Estimates, from a fitted model

Columns: ML-estimated total thermal conductivity [W/(cm K)]; ML-estimated melting point [K]
Tl₂DyLiI₆: 0.00296 791
C₀.₉₉N₀.₀₁: 11.3 2250
Na6Si2S7: 0.0141 1052
H₂Se₄N₃BrOF₆: 0.0091 376
TlCaLi: 0.330 938
Sc₂DyCs₃Cl₁₂: 0.0079 1040
TaGaSrO₅ (C2/c): 0.0235 1845
Ga₂Be₃Se₆: 0.061 1413
BeFe₁.₉₇₇Rh₀.₀₂₃O₄: 0.091 1678
NiYP (F4̄3m): 0.145 1763
Cd₀.₆₉₉₇Zn₀.₀₁₄₃Ga₀.₁₉₅S: 0.0346 1486
TaYP₃: 0.050 1883
Na3Cr3B4S12: 0.0246 1162
Tb2Ni3Sb6As2O26: 0.0337 1605
KTeBr7: 0.0065 499
K2BaSb2CO9: 0.0147 1396